Machine-learning estimates, not calculations

orthorhombic Ti6Ge5(010) grown on hcp erbium(0001) by estimated r2SCAN+rVV10 => work per unit area to separate the interface into two free surfaces 2.98 J/m²